Surrogate-model predictions

ML-predicted r²SCAN+rVV10 run on Fm-3m Ir(100) on P43212 SiO2(101) (remark: this method failed a lab check: work of separation) finished: work per unit area to separate the interface into two free surfaces = 2 J/m²
ML-predicted r²SCAN+rVV10 run on R-3m Y2C(0001) on P6/mmm VB2(10-12) finished: work per unit area to separate the interface into two free surfaces = 3.4 J/m²
ML-predicted r²SCAN+rVV10 run on P-3m1 Ni2In3(10-10) on P21 HfZrO4(10-2) [ferroelectric hafnia (210)] (remark: this method failed a lab check: work of separation) finished: work per unit area to separate the interface into two free surfaces = 1.2 J/m²
ML-predicted r²SCAN+rVV10 run on Fm-3m Ag(111) on Fm-3m Tl2PtCl6(111) (remark: this method failed a lab check: work of separation) finished: work per unit area to separate the interface into two free surfaces = 0.9 J/m²